Estimates, from a fitted model

Columns: ML-estimated second-order elastic constant C12 [GPa]; ML-estimated energy of formation [eV/atom]; ML-estimated bulk modulus [GPa]; ML-estimated thermal conductivity λ [W/(m K)]; ML-estimated Debye temperature [K]
Ca0.05Gd0.95 | 23 -0.04 35.2 5.3 170
W3Sn0.75Dy6.25 | 51 -0.18 74 1.56 200
Mg1.96Sn0.04Si | 23 -0.22 54 5.7 560
LiMn | 23 -0.01 36.6 20.3 330
Nd0.2Ce0.8Mg | 27 -0.14 35.0 8.6 210
hexagonal SrBi (P63/mmc) | 30 -0.94 31.7 1.47 160
hexagonal Gd7Pt3 (P63mc) | 48 -0.84 63 1.86 170
BaNi(CO3)2 | 66 -2.01 72 2.73 390
cubic Ti0.52V0.48 (Im-3m) | 100 -0.03 121 19.8 270
MgMn2SiGe | 52 -0.28 91 5.1 420